Surrogate-model predictions for materials that may not exist (not simulated directly):

formula; space group; case; functional; remark; result
Ag(Sb) alloy at 500 K; -; -; ML-r²SCAN; -; ΔG_seg at grain boundaries -0.18 eV
Zr2Pt2GaSb; I-42d, #122; W substitutional on Sb, at the allowed chemical potentials that minimize its formation energy; ML-r2SCAN with HSE06 band edges; further charges may be stable; formation energy with the Fermi level at midgap 2.63 eV
Na2Li3Ga5P10O35; Fm-3; -; ML-r2SCAN+U; -; hole effective mass 10.8 m₀
Sn3TeO6; P21/c, #14; (001)-oriented surface, from the bulk band edges; ML-r²SCAN; -; valence band maximum below the vacuum level 5.31 eV
AgInAl4Se8; C2, #5; (021)-oriented surface; ML-r²SCAN; -; E_surf 0.48 J m-2
largely disordered La3Mo on amorphous HfO2 with 4.5 O/nm² between them; -; -; ML-r²SCAN; "a learned potential made the glass; this method failed a lab check"; eWF 3.27 eV
amorphous Co67Hf15Zr18; -; -; ML-r²SCAN; "a learned potential made the glass; the modulus is about 15% above a fully relaxed glass's"; Young's modulus E 122 GPa
Sr20TiO21; P-3, #147; -; ML-r²SCAN; -; predicted band gap 0.34 eV
BaNi2(AsO4)2; R-3, #148; -; ML-r2SCAN+U; -; hole effective mass 6.6 m₀
Pt(111) coating on Al-terminated Ti2AlN(0001); -; -; ML-r2SCAN+rVV10; this method failed a lab check; work of separation 4.99 J m-2
As in Cu at 700 K; -; -; ML-r²SCAN; -; ΔG_seg at grain boundaries -0.59 eV
ZnNi2WO6; Pnnm, #58; -; ML-r2SCAN+U; -; hole effective mass 3.6 m₀
amorphous SiO2/HfO2 with an oxide layer of 75% Sc and 25% Sr; -; -; ML-r²SCAN; "a learned potential made the glass; this method failed a lab check; the HfO2 is largely crystalline"; ΔVt -0.453 V
Te4PtPb4F5; C2/m, #12; -; ML-HSE; -; predicted band gap 0.05 eV
RbBrO3; R3m; -; ML-r²SCAN; -; formation energy -0.69 eV/atom
CaCS; C2/m, #12; -; ML-r2SCAN+U+rVV10 and HSE06; -; static dielectric constant 9.0
ThSnS4; I41/acd, #142; -; ML-r²SCAN; -; formation energy -1.32 eV/atom
tetragonal MgF2(110) on top of tetragonal ZrSiS(001); -; -; ML-r2SCAN+rVV10; this method failed a lab check; work of separation 0.35 J m-2
melt-quenched amorphous Mg21.7Al16.6Ta4.3O57.4; -; -; ML-HSE; a learned potential made the glass; predicted band gap Eg including band-tail states 4.96 eV
Ti; P63/mmc, #194; Ni in dilute solid solution; ML-r²SCAN; -; enthalpy of dissolution of the solute from its elemental form 0.26 eV
PrMnO4; I-4, #82; -; ML-r2SCAN+U; -; incompressibility 96 GPa
BAsS4; I222; (011) surface; ML-r2SCAN+rVV10; -; valence band maximum below the vacuum level 6.15 eV
Na2(OH)I; P21/m, #11; -; ML-r²SCAN; -; predicted band gap 4.02 eV
rocksaline MgMoN2; -; Zn substitutional on Mg; ML-r2SCAN with HSE06 band edges; further charges may be stable; (0/-) acceptor level above the valence band 1.17 eV